| Crystal | Symmetry | System | Theory | Remark | Result |
|---|---|---|---|---|---|
| AcCs(SO$_{4}$)$_{2}$ | P2$_{1}$/m, monoclinic | - | ML-r²SCAN | - | static ε$_{r}$ 7.5 |
| ZnO/In0.375Al0.625N on GaN(0001) | - | - | ML-HSE06 with spin–orbit coupling | this method failed a lab check | hole barrier from ZnO into In$_{0.375}$Al$_{0.625}$N 0.06 eV |
| Rh | Fm-3m, cubic | isolated Cr impurity | ML-r²SCAN | - | enthalpy of dissolution of the solute from its elemental form -0.57 eV |
| wurtzite-kesterite Cu$_{2}$ZnSiS$_{4}$ | - | phosphorus on the silicon site (P$_{\mathrm{Si}}$) | ML-HSE06 | further charges may be stable | trap level E$_{t}$ − E$_{v}$ (0/-) 1.87 eV |